Estimated by a model fitted to DFT

When the 1NN complex of N at an interstitial site with Ta on the Si sublattice in hafnon, HfSiO4 is calculated with ML-estimated HSE06 (remark: shallow levels aren't counted), the (0/-1) level measured from the valence band maximum is 4.26 eV.

When the 1NN complex of substitutional Cl on the O site with one Mn atom in an interstitial position in monoclinic ZrO2 (space group P21/c) is calculated with ML-predicted HSE06 (remark: shallow levels aren't counted), the transition level above valence band (-1/-2) is 5.11 eV.

When Re on Si's site next to Sr on Si's site in α-quartz SiO2 is calculated with ML-estimated HSE06 (remark: shallow levels aren't counted), the thermodynamic charge transition level (-1/-2) from the valence band is 6.07 eV.

We ran ML-estimated HSE06 on a nearest-neighbor pair of an extra, interstitial Li atom and Ti on the Zn site in wurtzite ZnO (space group P63mc) (remark: shallow levels aren't counted) and found that its +3/+2 ionization level above the VBM is 1.86 eV.

We ran ML-estimated HSE06 on a complex of substitutional barium on the gallium sublattice and silicon substituting for gallium in cubic GaP (remark: shallow levels aren't counted) and found that its transition level for +2/+1 relative to the VBM is 0.01 eV.

We ran ML-HSE06 on the Zn_C-N_i pair in 3C-SiC (remark: shallow levels aren't counted) and found that its +2/+1 charge-state transition energy above the VBM is 0.29 eV.

When a Fe interstitial beside a Ta atom occupying a Hf site in polar orthorhombic HfO2 is calculated with ML-predicted HSE06 (remark: shallow levels aren't counted), the ε(+1/0) referenced to the valence band edge is 4.52 eV.

When one Al atom in place of a host Ce atom and K at an interstitial site on neighbouring sites in cubic CeO2 is calculated with ML-predicted HSE06 (remark: shallow levels aren't counted), the energy of the +1/0 transition above the valence band top is 0.91 eV.